However they are worded, all statements below give machine-learned estimates of the named method's results, not calculations or measurements. Some random noise has been added.

The table lists the ML-estimated r2SCAN relaxed adhesion energy (work per area to split the interface, minimized over which surface keeps the impurity) for the Cu(001)/B-ended aluminium diboride-type TiB2(0001) boundary decorated with 10.1 atoms of Cr per square nanometre (remark: not checked against measurements) as 3.5 J/m².
Within the ML-estimated HSE06 approximation, the binding energy of the added interstitial for the defect in germanium made by adding the Li_i defect to a monovacancy with one B substituted in its first shell (remark: all defects neutral) takes the value 2.1 eV.
Based on ML-estimated HSE06, the pair stabilization energy (energy saved by combining two neutral defects into a neutral complex) for interstitial Fe paired with one Be atom in place of a host Ge atom at nearest-neighbour distance in rutile GeO2 is estimated at 5.7 eV.
The ML-estimated HSE06 prediction for the defect-defect binding energy of interstitial Ta and the Y-on-Si substitution on neighbouring sites in SiGe (remark: all defects neutral) is about 2.2 eV.
Checked the ML-estimated HSE06 pairwise binding energy for the 1NN complex of the Si_O substitutional defect with the S-on-O substitution in La2O3 (remark: all defects neutral) and got -1.0 eV.
ML-estimated HSE06 | a pair of adjacent defects in rutile TiO2 comprising a single Te atom replacing O and interstitial Cu | binding energy (cost of moving the two defects far apart, all species neutral) | -0.7 eV
If you need the separation energy per unit area (after relaxation, impurity kept on the side that minimizes the energy) for the Re(0001)/NbN(001) (rock salt structure) junction incorporating B at a dose of 4.1e14 cm^-2 (remark: not checked against measurements), ML-estimated r2SCAN gives about 3.2 J/m2.
The interfacial work of separation (both surfaces relaxed, impurity retained by the one that binds it more strongly) that ML-estimated r2SCAN assigns to the Ag(111)/ε-TaN-type TaN(10-11) interface with Mn at a coverage of 0.50 ML (remark: not checked against measurements) is 1.75 J/m2.
